Surrogate-model predictions

When P on O's site next to interstitial Ga in β-Ga2O3 (space group C2/m) is calculated with ML-estimated HSE, the binding energy (positive if they attract) (P_O(-1) + Ga_i(+3) → P_O–Ga_i(+2)) is 2.07 eV.